ScMn₂SiN (space group #63), interchange of one Mn atom and one Si atom, charge: 0; ML-r2SCAN; energy to exchange two nearby atoms: 2.3 eV
solid solution of bromine in nickel at a temperature of 450 K; ML-r2SCAN; free energy of segregation to grain boundaries: -1.3 eV
InPSeS3 (space group P1), (100) surface, from the bulk band edges; ML-r2SCAN; ionization energy: 6.6 eV
RaYb₂F₈ (space group #137); ML-HSE06; electronic permittivity: 2.4
TiGe3O8 (space group Immm), Li on Ti's site; ML-DD-RSH-CAM (remark: further charges may be stable); transition level above valence band (+1/0): 1.0 eV
(001) Hg₅In₂S₈ surface (space group #119); ML-r2SCAN+rVV10; surface energy: 0.3 J/m2
MgGa₂SiAs₄ (space group #121), substitutional Sm on the Mg site, in the growth limit that most favours this defect; ML-r2SCAN with HSE06 band edges (remark: further charges may be stable); formation energy with Fermi level in mid gap: 2.1 eV
Sc₂TiAl₂Ir (space group #91); ML-r2SCAN; bulk modulus: 121 GPa
crystalline MoLu electrode on HfO₂, interfacial oxygen 7 nm⁻²; ML-r2SCAN (remark: a learned potential made the glass); unrelaxed work of separation: 3.8 J/m²
La3CsGeSe7 (space group P63), Cs migration by the vacancy mechanism, charge: 1, path: the easiest; ML-HSE06 on a learned potential's paths; migration barrier: 0.8 eV
Li₄CrO₅ (space group #2), substitutional P on the Cr site; an ML model of the study of a defect (r2SCAN, against HSE06's band edges, with one trapped carrier's self-interaction removed) (remark: further charges may be stable); defect's formation energy in mid-gap, under the growth that favours it: 1.2 eV
YK₅Al₂ (space group #139); ML-r2SCAN; phonon-limited resistivity at 300 K: 39 μΩ cm
α2-Ti₃Al(101̄0) deposited on orthorhombic CoAsS(010); ML-r2SCAN+rVV10 with HSE06 band edges (remark: this method failed a lab check); electron barrier: 0.7 eV
RaMoO₄ (space group #15), neutral Ra monovacancy, Ra-rich; ML-r2SCAN; defect formation energy: 10.8 eV
ordered Ga₄Cu₃Te₂.₄S₃.₆P (space group #62); ML-r2SCAN; estimated band gap: 0.8 eV
Ga₂HfO₅ (space group #12); ML-evGW0; estimated band gap: 5.9 eV
OsOCl2 (space group Immm); ML-r2SCAN+rVV10 and HSE06; static permittivity: 24
Fr₂In₂S₃F₂ (space group #12); ML-r2SCAN+rVV10; hole mass: 2.3 m_e
SiPo₂Ge₆Te₁₂S₆ (space group #166); ML-r2SCAN+rVV10; energy of formation: -0.1 eV/atom
BAl₃O₆ (space group #2), B monovacancy, in the growth limit that most favours this defect; ML-r2SCAN with HSE06 band edges (remark: further charges may be stable); formation energy with Fermi level in mid gap: 2.8 eV
amorphous Zr₀.₆₈La₀.₁₂Hf₀.₁Si₀.₁O₁.₉₄; ML-r2SCAN with HSE06's shift (remark: a learned potential made the glass; this method failed a lab check); estimated Tauc gap: 5.3 eV
(112̄3) ordered In₀.₂₅Ga₀.₇₅As surface (space group #160); ML-r2SCAN+rVV10; surface energy: 0.9 J/m2
bcc Cr(111)/anti-ThCr2Si2-type Gd₂BiO₂(101) interface; ML-r2SCAN+rVV10 (remark: this method failed a lab check); work of separation: 2.0 J/m²
Ga₂S₃ (space group #169), substitutional Zn on the Ga site; ML-r2SCAN with HSE06 band edges (remark: further charges may be stable); transition level above valence band (0/-1): 0.8 eV
Ca₂SnPF₃ (space group #166), P monovacancy, in the growth limit that most favours this defect; ML-r2SCAN with HSE06 band edges (remark: further charges may be stable); formation energy with Fermi level in mid gap: 1.4 eV
junction between In₀.₂₅Al₀.₇₅As₀.₇₅P₀.₂₅ and GaAs on GaAs(001); ML-HSE06 + spin-orbit coupling (remark: this method failed a lab check); hole barrier from the first layer into the second: -0.5 eV
(111) K₃OsO₄(OH)₂ surface (space group #81), from the bulk band edges; ML-HSE06; ionization energy: 4.6 eV
amorphous Ge₇S₂₄Si₆₉; ML-r2SCAN+rVV10 (remark: a learned potential made the glass); formation energy: -0.1 eV/atom
Ag2Pb2S3 (space group C2/m), (11-1) surface; ML-r2SCAN; surface energy: 0.3 J/m2
Li₂Sm₂MgInOs₄ (space group #215); ML-r2SCAN; shear modulus: 43 GPa
VGe₂ in contact with AlP(110); ML-r2SCAN with HSE06 band edges (remark: this method failed a lab check); electron barrier: 0.8 eV
junction between Zn₀.₈₇₅Cd₀.₁₂₅Se₀.₁₈₇₅Te₀.₈₁₂₅ and AlₓGa₁₋ₓSb (x = 0.625) on GaP(001); ML-HSE06 + spin-orbit coupling (remark: this method failed a lab check); hole barrier from the first layer into the second: -0.7 eV